Estimated by a model fitted to DFT

compound & system & method & reaction energy gain for Cu_i(-1) + Na_i(0) → Cu_i–Na_i(-1) [eV] \\
\hline
wurtzite BeO & Cu_i-Na_i complex & surrogate HSE06 & 1.86 \\